Neural-network predictions for known or invented materials (not calculations)

BZnSi(410) slab (Pnma, orthorhombic)
functional: ML-r²SCAN
E_vac − EF: 4.47 eV

amorphous tungsten-silicon-boron (13 at.% W, 75 at.% Si and 12 at.% B)
functional: ML-r²SCAN
remark: a learned potential made the glass
density: 5.48 g/cc

a-Si31.1Ta2.5Y1.8O51.7N12.9
functional: ML-r²SCAN
remark: a learned potential made the glass
formation energy E_f: -2.50 eV atom⁻¹

Ni5RhZn4 (P4/mmm, tetragonal)
functional: ML-r2SCAN, quasi-harmonic to first order
mean linear thermal expansion coefficient at 300 K from r2SCAN: 12.9 10⁻⁶/K

HfZr3Ti8O24 (Fddd, orthorhombic)
functional: ML-r²SCAN
bulk modulus: 207 GPa

Cd4TeSe3 (Pmm2, orthorhombic), S on the Se site
functional: an ML model of the study of a defect (r2SCAN+rVV10, against HSE06's band edges)
remark: further charges may be stable
defect formation enthalpy at mid-gap EF under the growth conditions most favourable to the defect: 0.05 eV

Na5CuH2S2O2(110) slab (Pnma, orthorhombic), from the bulk band edges
functional: ML-HSE
IP: 4.19 eV

monoclinic HfZrO4(001) [ferroelectric hafnia (100)]/Cu3TaTe4(100)
functional: ML-r2SCAN+rVV10 with HSE06 band edges
band offset VBM(film) − VBM(substrate): -3.63 eV

Ta2FeO6 (P42/mnm, tetragonal)
functional: ML-r2SCAN+U
orientation-averaged linear expansion coefficient α(300 K): 4.9 10⁻⁶/K

PdGa/4H-SiC(0001) stack
functional: ML-r2SCAN with HSE06 band edges
remark: this method failed a lab check
Schottky barrier Φn: 1.60 eV

Ba2CuNbO6 (Fd-3m)
functional: ML-r²SCAN
effective mass of a hole (m*h): 1.11 m_0

Pd16Co32Si15 (Im-3m, cubic)
functional: ML-r²SCAN
predicted bandgap energy: 0.00 eV

VNi3/β-Ga2O3(-201) stack
functional: ML-r2SCAN with HSE06 band edges
remark: this method failed a lab check
Schottky barrier Φn: -0.02 eV

La2Nb8Fe2S21(010) slab (Cmcm, orthorhombic)
functional: ML-r2SCAN+D4
E_vac − EF: 4.90 eV

La3Mg2Co2 (C2/m, monoclinic)
functional: ML-r²SCAN
free-carrier plasma frequency: 2.15 eV

junction between Ge and Si0.71875Ge0.15625Sn0.125 (substrate: GaAs(110))
functional: ML-HSE06 with spin–orbit coupling
remark: this method failed a lab check
band offset VBM(first layer) − VBM(second layer): 0.35 eV

Y2MnSi7Pd2Pt12 (P-3)
functional: ML-r²SCAN
shear modulus G: 56 GPa

CaYScTe4 (P2/m, monoclinic)
functional: ML-r2SCAN+rVV10
bulk modulus: 37.2 GPa

Pd(001)/NiGe(011) interface
functional: ML-r2SCAN+rVV10
remark: this method failed a lab check
W_sep: 3.39 J m⁻²

single-layer phosphorene in contact with Td-WTe2
functional: ML-r2SCAN+rVV10 with HSE06 band edges
remark: this method failed a lab check
Schottky barrier Φn: 0.88 eV

bilayer Ti5As2Te4
functional: ML-r2SCAN+rVV10
remark: this method failed a lab check
work of separation W_sep: 0.378 J m⁻²

Dy2Y2Ir3 (I213)
functional: ML-r²SCAN
shear modulus G: 32.5 GPa

Sm(0001) grown on Sb2Te(0001)
functional: ML-r2SCAN+rVV10
remark: this method failed a lab check
W_sep: 2.09 J m⁻²

LaH2/AlGaSb2(110) stack
functional: ML-r2SCAN with HSE06 band edges
remark: this method failed a lab check
Schottky barrier Φn: 0.23 eV